Estimated by a model fitted to DFT

With ML-HSE06, we obtain for a vacancy of O next to interstitial Na in β-Ga2O3 [C2/m] a pair binding energy for neutral defects (positive means attraction) of 0.16 eV. With ML-predicted HSE06, we obtain for the complex formed by a substitutional tellurium impurity and nitrogen at an interstitial site in cubic diamond (C) a pair binding energy for Te<sub>C</sub><sup>+1</sup> + N<sub>i</sub><sup>0</sup> ⇌ (Te<sub>C</sub>-N<sub>i</sub>)<sup>+1</sup> (positive means attraction) of 3.28 eV. Calculations on In on C's site next to Zn on C's site in 4H-SiC [P63mc] with estimated HSE06 (remark: shallow levels aren't counted) yield a (+1/0) charge transition level above the VBM of 1.11 eV. Calculations on migration of the tellurium interstitial in rutile GeO<sub>2</sub> [P4<sub>2</sub>/mnm] (+2 charge state) with surrogate r2SCAN yield a migration barrier of 1.15 eV. With ML-HSE06, we obtain for the complex formed by lanthanum-site silicon and lithium at an interstitial site in rhombohedral perovskite AlLaO<sub>3</sub> (remark: shallow levels aren't counted) a (+2/0) charge transition level above the VBM of 4.4 eV. Calculations on the complex formed by yttrium-site carbon and lithium at an interstitial site in cubic O<sub>3</sub>Y<sub>2</sub> [Ia-3] with ML-predicted HSE06 yield a pair binding energy for C<sub>Y</sub><sup>+1</sup> + Li<sub>i</sub><sup>+1</sup> ⇌ (C<sub>Y</sub>-Li<sub>i</sub>)<sup>+2</sup> (positive means attraction) of 0.63 eV. With surrogate HSE06, we obtain for the complex formed by molybdenum-site hafnium and hydrogen at an interstitial site in molybdenite (MoS<sub>2</sub>) [P6<sub>3</sub>/mmc] a pair binding energy for Hf<sub>Mo</sub><sup>-1</sup> + H<sub>i</sub><sup>+1</sup> ⇌ (Hf<sub>Mo</sub>-H<sub>i</sub>)<sup>0</sup> (positive means attraction) of 0.78 eV. With ML-predicted HSE06, we obtain for the complex formed by aluminum-site magnesium and chromium at an interstitial site in alpha-Al<sub>2</sub>O<sub>3</sub> [R-3c] a pair binding energy for E<sub>F</sub> = E<sub>v</sub> + E<sub>g</sub>/2 (positive means attraction) of 0.66 eV. With ML-predicted HSE06, we obtain for C on Zr's site next to Sc on Zr's site in monoclinic ZrO2 [P21/c] a pair binding energy for C<sub>Zr</sub><sup>+1</sup> + Sc<sub>Zr</sub><sup>-1</sup> ⇌ (C<sub>Zr</sub>-Sc<sub>Zr</sub>)<sup>0</sup> (positive means attraction) of 0.52 eV. Calculations on the complex formed by lanthanum-site carbon and a lanthanum-site vacancy in hexagonal La<sub>2</sub>O<sub>3</sub> [P-3m1] with surrogate HSE06 yield a pair binding energy for C<sub>La</sub><sup>-1</sup> + V<sub>La</sub><sup>-3</sup> ⇌ (C<sub>La</sub>-V<sub>La</sub>)<sup>-4</sup> (positive means attraction) of 0.27 eV. Calculations on As on O's site next to a vacancy of O in alpha-quartz SiO2 [P3221] with surrogate HSE06 (remark: shallow levels aren't counted) yield a (+2/+1) charge transition level above the VBM of 1.35 eV. Calculations on the complex formed by gallium-site niobium and a phosphorus-site vacancy in GaP with estimated HSE06 (remark: shallow levels aren't counted) yield a (+1/0) charge transition level below the CBM of 1.36 eV. Calculations on the complex formed by zinc-site scandium and fluorine at an interstitial site in OZn with ML-HSE06 yield a pair binding energy for neutral defects (positive means attraction) of 2.84 eV. With ML-estimated HSE06, we obtain for the complex formed by silicon-site antimony and nitrogen at an interstitial site in zinc-blende GeSi [F-43m] (ordered alloy) a pair binding energy for Sb<sub>Si</sub><sup>+1</sup> + N<sub>i</sub><sup>0</sup> ⇌ (Sb<sub>Si</sub>-N<sub>i</sub>)<sup>+1</sup> (positive means attraction) of 0.12 eV. Calculations on the complex formed by oxygen-site silicon and nitrogen at an interstitial site in baddeleyite-type HfO<sub>2</sub> with estimated HSE06 (remark: shallow levels aren't counted) yield a (+5/+3) charge transition level above the VBM of 1.8 eV. With ML-HSE06, we obtain for the complex formed by tungsten-site scandium and tungsten-site titanium in 2H-Se<sub>2</sub>W (remark: shallow levels aren't counted) a (+1/0) charge transition level above the VBM of 0.01 eV. With estimated HSE06, we obtain for the complex formed by gallium-site sodium and nitrogen-site selenium in GaN (remark: shallow levels aren't counted) a (0/-1) charge transition level above the VBM of 0.82 eV. Calculations on the complex formed by silicon-site lithium and chlorine at an interstitial site in sinoite (N<sub>2</sub>OSi<sub>2</sub>) with ML-predicted HSE06 yield a pair binding energy for Li<sub>Si</sub><sup>-2</sup> + Cl<sub>i</sub><sup>0</sup> ⇌ (Li<sub>Si</sub>-Cl<sub>i</sub>)<sup>-2</sup> (positive means attraction) of 2.88 eV. With ML-HSE06, we obtain for migration of the rhenium interstitial in zinc-blende AsB [F-43m] (+2 charge state) a migration barrier of 2.38 eV. With surrogate HSE06, we obtain for the complex formed by oxygen-site phosphorus and chlorine at an interstitial site in bixbyite In<sub>2</sub>O<sub>3</sub> [Ia-3] (remark: shallow levels aren't counted) a (+4/+2) charge transition level above the VBM of 1.31 eV. With ML-r2SCAN, we obtain for migration of the lutetium interstitial in anatase O<sub>2</sub>Ti [I4<sub>1</sub>/amd] (+3 charge state) a migration barrier of 1.47 eV. Calculations on F migration by the interstitial mechanism in ZnS [F-43m] (zinc-blende, charge +1) with surrogate HSE06 yield a migration barrier of 1.87 eV. Calculations on Pd on Si's site next to interstitial Be in diamond cubic Si [Fd-3m] with ML-estimated HSE06 yield a pair binding energy for neutral defects (positive means attraction) of 1.17 eV. With estimated HSE06, we obtain for Re on Si's site next to Sn on Si's site in β-Si3N4 [P63/m] a pair binding energy for Re<sub>Si</sub><sup>-1</sup> + Sn<sub>Si</sub><sup>-2</sup> ⇌ (Re<sub>Si</sub>-Sn<sub>Si</sub>)<sup>-3</sup> (positive means attraction) of -0.29 eV. Calculations on the complex formed by indium-site nickel and gallium-site zinc in CuAu-type As<sub>2</sub>GaIn (ordered alloy) with ML-predicted HSE06 yield a pair binding energy for Ni<sub>In</sub><sup>-1</sup> + Zn<sub>Ga</sub><sup>-1</sup> ⇌ (Ni<sub>In</sub>-Zn<sub>Ga</sub>)<sup>-2</sup> (positive means attraction) of -0.25 eV. Calculations on the complex formed by gallium-site scandium and gallium-site silicon in AsGa with estimated HSE06 yield a pair binding energy for p-type limit, E<sub>F</sub> = E<sub>v</sub> (positive means attraction) of 0.03 eV. With estimated HSE06, we obtain for the complex formed by indium-site titanium and an indium-site vacancy in GaInO<sub>4</sub>Zn [P2/m] (ordered alloy) a pair binding energy for neutral defects (positive means attraction) of 2.21 eV. With ML-HSE06, we obtain for C on O's site next to Zn on Si's site in HfSiO4 [I41/amd] a pair binding energy for C<sub>O</sub><sup>+4</sup> + Zn<sub>Si</sub><sup>-2</sup> ⇌ (C<sub>O</sub>-Zn<sub>Si</sub>)<sup>+2</sup> (positive means attraction) of 4.81 eV. Calculations on the complex formed by calcium-site rhenium and calcium-site tungsten in CaF<sub>2</sub> [Fm-3m] with surrogate HSE06 yield a pair binding energy for n-type limit, E<sub>F</sub> = E<sub>c</sub> (positive means attraction) of 0.44 eV. With ML-estimated HSE06, we obtain for the complex formed by magnesium-site boron and magnesium-site lutetium in MgO (remark: shallow levels aren't counted) a (-1/-2) charge transition level above the VBM of 6.41 eV. Calculations on the complex formed by boron-site carbon and boron-site titanium in h-BN [P6<sub>3</sub>/mmc] with ML-HSE06 yield a pair binding energy for C<sub>B</sub><sup>+1</sup> + Ti<sub>B</sub><sup>0</sup> ⇌ (C<sub>B</sub>-Ti<sub>B</sub>)<sup>+1</sup> (positive means attraction) of 0.6 eV. With ML-estimated HSE06, we obtain for the complex formed by chlorine at an interstitial site and vanadium at an interstitial site in cuprite Cu<sub>2</sub>O a pair binding energy for Cl<sub>i</sub><sup>0</sup> + vanadium<sub>i</sub><sup>+2</sup> ⇌ (Cl<sub>i</sub>-vanadium<sub>i</sub>)<sup>+2</sup> (positive means attraction) of 0.73 eV.